# Values estimated by a neural network (not first-principles results)

| crystal | space group | system | method | remark | result |
|---|---|---|---|---|---|
| ZrIrGa2 | P-42m, tetragonal | - | ML-DFT-r2SCAN | - | formation enthalpy -0.69 eV atom⁻¹ |
| L12 VRh3(100) contact to orthorhombic Nd2S3(101) | - | - | ML-r2SCAN+rVV10 with HSE06 band edges | this method failed a lab check; 4f levels left out | Schottky barrier to the conduction band -0.07 eV |
| copper indium diselenide | I-42d, tetragonal | In on the Cu site | ML-r2SCAN with HSE06 band edges | further charges may be stable | (+/0) CTL above the VBM 0.79 eV |
| In0.3125Ga0.6875As0.9375P0.0625/InGaAs (In content 12.5%) interface on a (001) GaAs substrate | - | - | ML-HSE06+SOC | this method failed a lab check | conduction-band offset (second layer minus the first layer) 0.11 eV |
| Mg3(BO3)2 | Pnnm | Be on B's site | ML-r2SCAN with HSE06 band edges | further charges may be stable | (+/0) CTL above the VBM 0.82 eV |
| SnZn6F8 | R-3, rhombohedral | - | ML-DFT-r2SCAN | - | electronic dielectric constant 3.90 |
| Li14Mg8ScGa7Ag2 | C222, orthorhombic | - | ML-DFT-r2SCAN | - | modulus of rigidity 33.2 GPa |
| non-crystalline Mg–Si–O–N (24.1 at.% Mg, 21.4 at.% Si, 29.4 at.% O and 25 at.% N) | - | - | ML-r2SCAN+rVV10 | a learned potential made the glass | elastic modulus (E) 148 GPa |